Learned estimates of DFT results for known or invented materials (not simulated directly).

Calculations on a-Ti–Ta–O (17.7 at.% Ti, 13.4 at.% Ta and 68.9 at.% O) with ML-r2SCAN with HSE06's shift (remark: a learned potential made the glass; this method failed a lab check) yield an estimated optical band gap E_g from the Tauc plot of 4.2 eV.
With ML-r2SCAN with HSE06's shift, we obtain for a-Hf–Si–O–N (22.7 at.% Hf, 15.8 at.% Si, 30.8 at.% O and 30.8 at.% N) (remark: a learned potential made the glass; this method failed a lab check) an estimated optical band gap E_g from the Tauc plot of 3.7 eV.
Calculations on amorphous Fe97Hf3 oxide with ML-r2SCAN with HSE06's shift (remark: a learned potential made the glass; this method failed a lab check) yield an estimated optical band gap E_g from the Tauc plot of 3.8 eV.
With ML-r2SCAN with HSE06's shift, we obtain for amorphous Si48Na32Ti20 oxide (remark: a learned potential made the glass; this method failed a lab check) an estimated optical band gap E_g from the Tauc plot of 4.6 eV.
Calculations on a-TaGeAs (atomic ratio Ta:Ge:As = 43:52:5) with ML-r2SCAN with HSE06's shift (remark: a learned potential made the glass; this method failed a lab check) yield an estimated optical band gap E_g from the Tauc plot of 2.2 eV.
With ML-r2SCAN with HSE06's shift, we obtain for a-Ti–La–Al–O–N (27.51 at.% Ti, 12.14 at.% La, 0.81 at.% Al, 29.77 at.% O and 29.77 at.% N) (remark: a learned potential made the glass; this method failed a lab check) an estimated optical band gap E_g from the Tauc plot of 3.1 eV.
Calculations on amorphous Mo74Ta15Si11 oxide with ML-r2SCAN with HSE06's shift (remark: a learned potential made the glass; this method failed a lab check) yield an estimated optical band gap E_g from the Tauc plot of 4.0 eV.
Calculations on a-InGaGeTe (atomic ratio In:Ga:Ge:Te = 20:13:6:61) with ML-r2SCAN with HSE06's shift (remark: a learned potential made the glass; this method failed a lab check) yield an estimated optical band gap E_g from the Tauc plot of 0.8 eV.
Calculations on a-Ge–Te–O (18.3 at.% Ge, 15 at.% Te and 66.7 at.% O) with ML-r2SCAN with HSE06's shift (remark: a learned potential made the glass; this method failed a lab check) yield an estimated optical band gap E_g from the Tauc plot of 4.0 eV.
With ML-r2SCAN with HSE06's shift, we obtain for a-Al–Hf–Zr–O (17.8 at.% Al, 14.2 at.% Hf, 4.4 at.% Zr and 63.7 at.% O) (remark: a learned potential made the glass; this method failed a lab check) an estimated optical band gap E_g from the Tauc plot of 5.6 eV.
Calculations on a-BiGeSb (atomic ratio Bi:Ge:Sb = 38:24:38) with ML-r2SCAN with HSE06's shift (remark: a learned potential made the glass; this method failed a lab check) yield an estimated optical band gap E_g from the Tauc plot of 0.4 eV.
With ML-r2SCAN with HSE06's shift, we obtain for a-As2Te7Se (remark: a learned potential made the glass; this method failed a lab check) an estimated optical band gap E_g from the Tauc plot of 0.6 eV.
Calculations on a-Si–Ca–O–N (31.4 at.% Si, 8.9 at.% Ca, 35.8 at.% O and 23.9 at.% N) with ML-r2SCAN with HSE06's shift (remark: a learned potential made the glass; this method failed a lab check) yield an estimated optical band gap E_g from the Tauc plot of 5.3 eV.
Calculations on amorphous Y86Ca8Zr6 oxide with ML-r2SCAN with HSE06's shift (remark: a learned potential made the glass; this method failed a lab check) yield an estimated optical band gap E_g from the Tauc plot of 5.2 eV.
Calculations on a-SeS (atomic ratio Se:S = 93:7) with ML-r2SCAN with HSE06's shift (remark: a learned potential made the glass; this method failed a lab check) yield an estimated optical band gap E_g from the Tauc plot of 1.5 eV.
With ML-r2SCAN with HSE06's shift, we obtain for a-Al–B–La–O–N (30.6 at.% Al, 9.3 at.% B, 6.5 at.% La, 21.4 at.% O and 32.1 at.% N) (remark: a learned potential made the glass; this method failed a lab check) an estimated optical band gap E_g from the Tauc plot of 4.3 eV.
Calculations on a-Ti–Bi–La–O (21.1 at.% Ti, 10.4 at.% Bi, 4.3 at.% La and 64.2 at.% O) with ML-r2SCAN with HSE06's shift (remark: a learned potential made the glass; this method failed a lab check) yield an estimated optical band gap E_g from the Tauc plot of 3.7 eV.
With ML-r2SCAN with HSE06's shift, we obtain for a-Si–Ge–B–O (14.6 at.% Si, 11.1 at.% Ge, 9.1 at.% B and 65.2 at.% O) (remark: a learned potential made the glass; this method failed a lab check) an estimated optical band gap E_g from the Tauc plot of 6.0 eV.
Calculations on a-Mg–Hf–Ta–O (16.1 at.% Mg, 13.5 at.% Hf, 7.9 at.% Ta and 62.6 at.% O) with ML-r2SCAN with HSE06's shift (remark: a learned potential made the glass; this method failed a lab check) yield an estimated optical band gap E_g from the Tauc plot of 5.1 eV.
Calculations on a-Nb–Ti–Ge–O (14.2 at.% Nb, 8.4 at.% Ti, 8.4 at.% Ge and 69 at.% O) with ML-r2SCAN with HSE06's shift (remark: a learned potential made the glass; this method failed a lab check) yield an estimated optical band gap E_g from the Tauc plot of 4.3 eV.
Calculations on a-Y–Si–O–N (24 at.% Y, 18.9 at.% Si, 24 at.% O and 33.1 at.% N) with ML-r2SCAN with HSE06's shift (remark: a learned potential made the glass; this method failed a lab check) yield an estimated optical band gap E_g from the Tauc plot of 3.8 eV.
Calculations on a-Si–Bi–Al–O (26.4 at.% Si, 5.2 at.% Bi, 3.1 at.% Al and 65.3 at.% O) with ML-r2SCAN with HSE06's shift (remark: a learned potential made the glass; this method failed a lab check) yield an estimated optical band gap E_g from the Tauc plot of 5.1 eV.
With ML-r2SCAN with HSE06's shift, we obtain for amorphous Hf81Zr13Si6 oxynitride with 18% N (remark: a learned potential made the glass; this method failed a lab check) an estimated optical band gap E_g from the Tauc plot of 4.0 eV.
Calculations on amorphous Sb56Ge20Te16Se8 with ML-r2SCAN with HSE06's shift (remark: a learned potential made the glass; this method failed a lab check) yield an estimated optical band gap E_g from the Tauc plot of 0.3 eV.
With ML-r2SCAN with HSE06's shift, we obtain for amorphous La65Zr26Te9 oxide (remark: a learned potential made the glass; this method failed a lab check) an estimated optical band gap E_g from the Tauc plot of 4.4 eV.
Calculations on a-Zr–Bi–Ta–O (23.4 at.% Zr, 9 at.% Bi, 2.1 at.% Ta and 65.5 at.% O) with ML-r2SCAN with HSE06's shift (remark: a learned potential made the glass; this method failed a lab check) yield an estimated optical band gap E_g from the Tauc plot of 4.1 eV.
With ML-r2SCAN with HSE06's shift, we obtain for a-Hf–B–Y–O (29.6 at.% Hf, 3.1 at.% B, 1.4 at.% Y and 65.9 at.% O) (remark: a learned potential made the glass; this method failed a lab check) an estimated optical band gap E_g from the Tauc plot of 5.5 eV.
Calculations on a-Hf–Al–Zr–Ti–O (26.9 at.% Hf, 4.4 at.% Al, 1.7 at.% Zr, 1 at.% Ti and 65.9 at.% O) with ML-r2SCAN with HSE06's shift (remark: a learned potential made the glass; this method failed a lab check) yield an estimated optical band gap E_g from the Tauc plot of 4.8 eV.
With ML-r2SCAN with HSE06's shift, we obtain for a-MgAsSeS (atomic ratio Mg:As:Se:S = 23:2:69:6) (remark: a learned potential made the glass; this method failed a lab check) an estimated optical band gap E_g from the Tauc plot of 1.8 eV.
Calculations on a-SiTeSe (atomic ratio Si:Te:Se = 15:17:68) with ML-r2SCAN with HSE06's shift (remark: a learned potential made the glass; this method failed a lab check) yield an estimated optical band gap E_g from the Tauc plot of 1.2 eV.
Calculations on a-AsTeSe (atomic ratio As:Te:Se = 58:34:8) with ML-r2SCAN with HSE06's shift (remark: a learned potential made the glass; this method failed a lab check) yield an estimated optical band gap E_g from the Tauc plot of 0.7 eV.
Calculations on a-Nb–Zr–O (20.4 at.% Nb, 9.6 at.% Zr and 70.1 at.% O) with ML-r2SCAN with HSE06's shift (remark: a learned potential made the glass; this method failed a lab check) yield an estimated optical band gap E_g from the Tauc plot of 4.2 eV.